Estimated by a model fitted to DFT

ML-estimated r2SCAN+rVV10 run on tetragonal Sn (101) on orthorhombic Ba2ZnSb2 (011) (remark: this method failed a lab check: work of separation) finished: ideal work of separation = 0.91 J/m2
ML-estimated r2SCAN+rVV10 run on cubic GeTe (110) on tetragonal AgAlS2 (101) finished: ideal work of separation = 0.66 J/m2
ML-estimated r2SCAN+rVV10 run on cubic LiZn (100) on hexagonal MgB2 (10-11) finished: ideal work of separation = 1.89 J/m2
ML-estimated r2SCAN+rVV10 run on pyrite-type PdSb2 (100) on cubic TaN (100) finished: ideal work of separation = 1.25 J/m2
ML-estimated r2SCAN+rVV10 run on Fd-3m ScNi2(100) on Fm-3m PaN(100) finished: ideal work of separation = 3.37 J/m2
ML-estimated r2SCAN+rVV10 run on tetragonal FePt (100) on fcc Rh (100) finished: ideal work of separation = 5.14 J/m2
ML-estimated r2SCAN+rVV10 run on Pm-3n W(110) on C2/c Ta6S(100) finished: ideal work of separation = 5.89 J/m2
ML-estimated r2SCAN+rVV10 run on P6/mmm TiB2(0001) on F-43m AlSb(111)B (remark: this method failed a lab check: work of separation) finished: ideal work of separation = 3.56 J/m2
ML-estimated r2SCAN+rVV10 run on cubic Ni3Ge (110) on fcc Au (110) finished: ideal work of separation = 3.18 J/m2
ML-estimated r2SCAN+rVV10 run on A15 Nb3Au (100) on cubic Ir (100) finished: ideal work of separation = 6.24 J/m2
ML-estimated r2SCAN+rVV10 run on D03 Fe3Si (100) on rock-salt GdSb (100) finished: ideal work of separation = 2.7 J/m2
ML-estimated r2SCAN+rVV10 run on WC-type MoP (0001) on hexagonal Zn (0001) finished: ideal work of separation = 3.57 J/m2
ML-estimated r2SCAN+rVV10 run on ferroelectric orthorhombic HfO2 (110) on cubic SrF2 (110) finished: ideal work of separation = 1.39 J/m2
ML-estimated r2SCAN+rVV10 run on orthorhombic Zr3AlN (010) on monoclinic Nb2Se (100) finished: ideal work of separation = 3.31 J/m2
ML-estimated r2SCAN+rVV10 run on cubic Mo3Ge (110) on orthorhombic BaZnF4 (010) (remark: this method failed a lab check: work of separation) finished: ideal work of separation = 1.12 J/m2
ML-estimated r2SCAN+rVV10 run on trigonal SiO2 (10-10) on chalcopyrite CuBS2 (101) finished: ideal work of separation = 1.86 J/m2
ML-estimated r2SCAN+rVV10 run on Pm-3n V3Ge(111) on Fm-3m Co(111) finished: ideal work of separation = 4.35 J/m2
ML-estimated r2SCAN+rVV10 run on cubic YPd3 (110) on orthorhombic La2TiO5 (001) (remark: this method failed a lab check: work of separation) finished: ideal work of separation = 2.12 J/m2
ML-estimated r2SCAN+rVV10 run on Fm-3m Ag(110) on R-3c AlF3(01-12) (remark: this method failed a lab check: work of separation) finished: ideal work of separation = 0.35 J/m2
ML-estimated r2SCAN+rVV10 run on orthorhombic NiGe (101) on orthorhombic ScSi (111) finished: ideal work of separation = 2.91 J/m2
ML-estimated r2SCAN+rVV10 run on tetragonal CaMoO4 (001) on ferroelectric orthorhombic HfO2 (100) finished: ideal work of separation = 2.23 J/m2
ML-estimated r2SCAN+rVV10 run on orthorhombic K2PtS2 (011) on cubic InSb (110) finished: ideal work of separation = 0.24 J/m2
ML-estimated r2SCAN+rVV10 run on tetragonal ZrSiS (001) on tetragonal HfO2 (001) (remark: this method failed a lab check: work of separation) finished: ideal work of separation = 1.79 J/m2
ML-estimated r2SCAN+rVV10 run on tetragonal TaTe4 (100) on rhombohedral KYS2 (0001) (remark: this method failed a lab check: work of separation) finished: ideal work of separation = 0.3 J/m2